Surrogate-model predictions

P6/mmm ScB2(11-20) on Fm-3m ThN(110) / surrogate r2SCAN+rVV10 / separation work: 2.28 J/m²
interface between Li (110) and C54-structured TiSi₂ (010) / surrogate r2SCAN+rVV10 (remark: this method has passed no lab check, and failed one on pairs that react) / ideal work of separation (W_sep): 1.84 J/m²
film of brownmillerite Ba₂In₂O₅ (100) on orthorhombic Cs₂P₃ (111) / surrogate r2SCAN+rVV10 / separation work: 0.98 J/m²
film of cubic Cu₃NbSe₄ (110) on cubic CdTe (110) / surrogate r2SCAN+rVV10 / separation work: 0.5 J/m²